Surrogate-model predictions

With ML-HSE06, we obtain for a nearest-neighbor pair of a N interstitial and Al substituting for Hf in monoclinic HfO2 (remark: shallow levels aren't counted) a ε(-2/-4) referenced to the valence band edge of 4 eV. Calculations on a complex of substitutional B on the Zr sublattice and a Fe atom at an interstitial site in monoclinic ZrO2 (P21/c) with ML-predicted HSE06 (remark: shallow levels aren't counted) yield a (+3/+2) level measured from the valence band maximum of 0.45 eV. With surrogate HSE, we obtain for a defect pair of vanadium at an interstitial site and a Sb substitutional in diamond cubic Si (remark: shallow levels aren't counted) a (2+/+) level relative to the valence band maximum of 0.63 eV. With ML-HSE06, we obtain for La on the Al site beside Cu in place of one Al atom in alpha-Al2O3 (R-3c) (remark: shallow levels aren't counted) a transition level above valence band (+2/+1) of 0.31 eV.